A machine-learned model estimated all of the following values to approximate the stated functional; they are not calculations or measurements. Some random noise has been added.

For the oxygen-zirconium pair ($\mathrm{O_{Se}}$–$\mathrm{Zr_{i}}$) in 2H-tungsten(IV) selenide (P6$_{3}$/mmc, #194), the estimated HSE binding energy for neutral pair from neutral constituents (positive means attraction) is 1.4 eV.
Q: What is the estimated r2SCAN+rVV10 relaxed work of separation for the Zn (0001)-on-C49-structured TiSi₂ (001) interface carrying Cl at 2.8 atoms per nm² (remark: this method has passed no lab check, and failed one on pairs that react)? A: about 1.08 J/m^2.
Method: estimated r²SCAN; property: segregation energy per dopant atom; structure: the Sr₅Ge₃/Si (110) heterointerface hosting B at a site normally held by Si (remark: an idealized interface); value: -0.54 eV.
Method: estimated r²SCAN; property: energy of segregation (dopant at the optimal interface site minus dopant in the semiconductor); structure: the N interstitial at the interface of Ge (001) with an overlayer of RhSi (remark: an idealized interface); value: -2.4 eV.
The estimated r²SCAN value of the relaxed separation work for the Ca (001)/β-gallia-structured Ga₂O₃ (100) interface after the addition of 2.3e14 atoms/cm² of Cl (remark: not checked against measurements) is 1.4 J/m^2.
The estimated r2SCAN+rVV10 prediction for the relaxed work of adhesion of Ru (0001) on ε-TaN-structured TaN (112̄0) with Zr at an areal density of 9.6 nm^-2 trapped beneath the film (remark: this method has passed no lab check, and failed one on pairs that react) is 4.0 J/m^2.
Estimated association energy for neutral pair from neutral constituents (positive if bound) for a vacancy of Si next to F on O's site in ZrSiO4 (I41/amd) (estimated HSE): about 6.10 eV.
